Estimates from a network trained on simulations.

[ML-r²SCAN with HSE06 band edges] Cr3Ge/H-terminated diamond(001) metal-semiconductor junction (remark: this method failed a lab check): electron barrier = 4.91 eV
[ML-HSE06] LaSc2P6Rh6 (P63/mcm, hexagonal): estimated band gap = 0.00 eV
[ML-HSE06] Ge22H36Br4O12 (P-1, triclinic): estimated band gap = 3.76 eV
[ML-HSE06] In2SnSe3 (P-3m1, trigonal): estimated band gap = 0.00 eV
[ML-HSE06] In2Zr(NH2)6 (R-3c): estimated band gap = 3.25 eV
[ML-r2SCAN] Ag2AlSe3 (Cc): bulk modulus = 54 GPa
[ML-r2SCAN] Ta3Re on amorphous Al2O3 (remark: a learned potential made the glass): unrelaxed work of separation = 3.05 J/m²
[ML-r²SCAN+rVV10] La2Ga2Cd2S5 (P21), (10-1) surface: ionization potential = 4.56 eV